At the ML-DFT (r2SCAN) level, the (100) surface of GeRh14 (space group P42/mnm) shows a surface energy of 2.32 J/m².